Estimates for ideal, clean interfaces

* Ga<sub>2</sub>O<sub>3</sub>(11−20) (corundum structure)/Co(0001) interface: ML-predicted r²SCAN+rVV10 (remark: this method failed a lab check: a work of adhesion's change between two substrates) work of separation 1.63 J/m²
* R-3m La<sub>2</sub>GeI<sub>2</sub>(0001)/Fd-3m Si(111): ML-predicted r²SCAN+rVV10 work of separation 0.39 J/m²
* Fd-3m YIr<sub>2</sub>(100)/Pna2<sub>1</sub> MgGeN<sub>2</sub>(010): ML-predicted r²SCAN+rVV10 (remark: this method failed a lab check: work of separation) work of separation 2.7 J/m²
* P63/mmc Ta2GaC(0001) on Im-3m Na(110): ML-predicted r²SCAN+rVV10 work of separation 1.64 J/m²
* P6<sub>3</sub>/mmc Ti<sub>2</sub>GaN(0001)/P-3m1 Mg<sub>3</sub>Nb<sub>6</sub>O<sub>11</sub>(0001): ML-predicted r²SCAN+rVV10 (remark: this method failed a lab check: work of separation) work of separation 1.51 J/m²
* Ni<sub>2</sub>Si(100) (Co2Si structure)/In(101) interface: ML-predicted r²SCAN+rVV10 (remark: this method has passed no lab check, and failed one on pairs that react) work of separation 2.13 J/m²
* P6<sub>3</sub>/mmc CrSb(10-10)/Fm-3m ThP(100): ML-predicted r²SCAN+rVV10 work of separation 1.05 J/m²
* P4/mcc NbTe<sub>4</sub>(100)/Fm-3m Li<sub>2</sub>Te(110): ML-predicted r²SCAN+rVV10 (remark: this method failed a lab check: work of separation) work of separation 0.4 J/m²
* Fm-3m Ni(100)/Pnma ThS<sub>2</sub>(001): ML-predicted r²SCAN+rVV10 (remark: this method failed a lab check: work of separation) work of separation 2.38 J/m²
* Fm-3m Co2FeAl(111) on Cmcm ScSi(111): ML-predicted r²SCAN+rVV10 work of separation 3.55 J/m²
* F-43m BeTe(111)B/P6<sub>3</sub>mc PbI<sub>2</sub>(0001) [4H polytype]: ML-predicted r²SCAN+rVV10 work of separation 0.11 J/m²
* I-42m Cu<sub>2</sub>ZnSiTe<sub>4</sub>(110)/I-42d CdSnP<sub>2</sub>(110): ML-predicted r²SCAN+rVV10 work of separation 0.88 J/m²
* Fddd TiGe<sub>2</sub>(111)/I4<sub>1</sub>/amd Mo<sub>2</sub>N(100): ML-predicted r²SCAN+rVV10 work of separation 2.7 J/m²
* Pm-3m PdCu<sub>3</sub>(100)/Cmcm La<sub>3</sub>TaO<sub>7</sub>(001): ML-predicted r²SCAN+rVV10 (remark: this method failed a lab check: work of separation) work of separation 1.13 J/m²
* Fm-3m VN(100)/Pm-3m NbIr<sub>3</sub>(100): ML-predicted r²SCAN+rVV10 work of separation 3.22 J/m²
* F-43m GaN(100)/Fm-3m KBr(100): ML-predicted r²SCAN+rVV10 work of separation 0.96 J/m²